Estimates, from a fitted model

For each compound: ML-estimated band gap [electron volts]; ML-estimated formation enthalpy [eV/atom]
Rb2GeIBr5 = 1.94 -1.25
LaTeF = 1.76 -2.99
CoC2(BrN)2 = 3.37 0.05
Pb0.75Zn0.25As2O4 = 3.27 -1.37
Sr4MgSi2As6 = 1.29 -0.93
Ge0.03Pb0.97Se0.99O0.01 = 0.25 -0.49
YN0.96O0.04 = 1.88 -1.98
LiGdSe2 [I-42d, no. 122] = 2.67 -1.87
NaSr4Fe3O9 = 2.33 -2.46
YMnTeO = 1.46 -2.07
Cu1.7Ag0.3ZnSnS4 = 1.48 -0.58
Cs2TlAgTeSe2 = 1.17 -0.80
Sn0.56Ca0.44Se = 1.23 -1.20
AgAs0.64Al0.36S2 = 2.08 -0.41
Fe2.6125Co0.1375Al0.15O4 = 2.00 -1.77
Nd3I3WO6 = 2.69 -2.75
HfTeO = 1.23 -2.34
Sn0.93Ti0.07O2 = 3.91 -2.06
SrY2S4 = 3.04 -2.44
V3S3.4O0.6 = 0.07 -1.34
Ca0.02Ni0.98As2O6 = 3.68 -1.45
La3Mn6N7 = 0.85 -0.98
AgGa0.15In0.85Se2 = 1.36 -0.47
Zn2As1.8P0.2O7 = 4.33 -1.68